{"formula": "CuBr (100) (F-43m)/TeO2 (101) (P4_12_12) junction, coincidence cell 2", "xc": "ML-r²SCAN+rVV10", "remark": "this method failed a lab check", "work of separation [J m-2]": 0.42}
{"formula": "LaScO3 (100) (Pnma)/InGaZnO4 (11-20) (R3m) junction", "xc": "ML-r²SCAN+rVV10", "remark": "this method failed a lab check", "work of separation [J m-2]": 1.65}
{"formula": "Ho (10-11) (P6_3/mmc)/InSb (110) (F-43m) junction", "xc": "ML-r²SCAN+rVV10", "remark": "this method failed a lab check", "work of separation [J m-2]": 2.10}
{"formula": "P-4m2 Si3Ge(110) [diamond structure (100)] on R-3m KLuS2(0001)", "xc": "ML-r²SCAN+rVV10", "remark": "this method failed a lab check", "work of separation [J m-2]": 0.37}
{"formula": "W2C (010) (Pbcn)/La2SiO5 (010) (P2_1/c) junction", "xc": "ML-r²SCAN+rVV10", "remark": "this method failed a lab check", "work of separation [J m-2]": 1.73}
{"formula": "Sb2Te2Se (0001) (R-3m)/InBr (010) (Cmcm) junction", "xc": "ML-r²SCAN+rVV10", "remark": "this method failed a lab check", "work of separation [J m-2]": 0.30}
{"formula": "YbHg (111) (Pm-3m)/Mg2PN3 (100) (Cmc2_1) junction", "xc": "ML-r²SCAN+rVV10", "remark": "this method failed a lab check", "work of separation [J m-2]": 1.37}
{"formula": "LaOBr (001) (P4/nmm)/Bi2Ti4O11 (100) (C2/c) junction", "xc": "ML-r²SCAN+rVV10", "remark": "this method failed a lab check", "work of separation [J m-2]": 0.21}
{"formula": "ZnS (110) (F-43m)/CdSe (10-10) (P6_3mc) junction", "xc": "ML-r²SCAN+rVV10", "remark": "this method failed a lab check", "work of separation [J m-2]": 0.33}
{"formula": "Pnma LaScO3(100) on P-421m BaTe3(100)", "xc": "ML-r²SCAN+rVV10", "remark": "this method failed a lab check", "work of separation [J m-2]": 0.64}
{"formula": "Li3NbO4 (110) (I-43m)/ZrB12 (100) (Fm-3m) junction", "xc": "ML-r²SCAN+rVV10", "remark": "this method failed a lab check", "work of separation [J m-2]": 1.55}
{"formula": "LiCl (100) (Fm-3m)/As2Te3 (001) (C2/m) junction", "xc": "ML-r²SCAN+rVV10", "remark": "this method failed a lab check", "work of separation [J m-2]": 0.19}
{"formula": "BaPd (010) (Cmcm)/ScAlN2 (100) (Pmc2_1) [wurtzite (11-20)] junction", "xc": "ML-r²SCAN+rVV10", "remark": "this method failed a lab check", "work of separation [J m-2]": 1.04}
{"formula": "RuAl (110) (Pm-3m)/Sr3GaN3 (10-11) (P6_3/m) junction", "xc": "ML-r²SCAN+rVV10", "remark": "this method failed a lab check", "work of separation [J m-2]": 1.77}
{"formula": "RbTmS2 (10-11) (R-3m)/MoSe2 (0001) (P6_3/mmc) junction", "xc": "ML-r²SCAN+rVV10", "remark": "this method failed a lab check", "work of separation [J m-2]": 0.19}
{"formula": "ZnS (100) (F-43m)/PbSe (111) (Fm-3m) junction", "xc": "ML-r²SCAN+rVV10", "remark": "this method failed a lab check", "work of separation [J m-2]": 0.59}
{"formula": "Cmcm NbB(001) on P-4m2 CdZnTe2(112) [zincblende (110)]", "xc": "ML-r²SCAN+rVV10", "remark": "this method failed a lab check", "work of separation [J m-2]": 1.64}
{"formula": "Pbam PbZrO3(100) on P2/c MgWO4(010)", "xc": "ML-r²SCAN+rVV10", "remark": "this method failed a lab check", "work of separation [J m-2]": 0.54}
{"formula": "Ni3C (10-14) (R-3c)/Ta3N5 (001) (Cmcm) junction", "xc": "ML-r²SCAN+rVV10", "remark": "this method failed a lab check", "work of separation [J m-2]": 3.25}
{"formula": "Ga (001) (Cmce)/BaZnF4 (010) (Cmc2_1) junction", "xc": "ML-r²SCAN+rVV10", "remark": "this method failed a lab check", "work of separation [J m-2]": 0.37}
{"formula": "F-43m CdTe(100) on P21/c Ca3WO6(10-1)", "xc": "ML-r²SCAN+rVV10", "remark": "this method failed a lab check", "work of separation [J m-2]": 0.70}
{"formula": "Im-3m V(111) on F-43m ZnTe(110)", "xc": "ML-r²SCAN+rVV10", "remark": "this method failed a lab check", "work of separation [J m-2]": 2.21}
{"formula": "InN (0001)A (P6_3mc)/TaN (100) (Fm-3m) junction", "xc": "ML-r²SCAN+rVV10", "remark": "this method failed a lab check", "work of separation [J m-2]": 2.87}
{"formula": "Pm-3m CsBr(100) on Fm-3m LiF(100)", "xc": "ML-r²SCAN+rVV10", "remark": "this method failed a lab check", "work of separation [J m-2]": 0.17}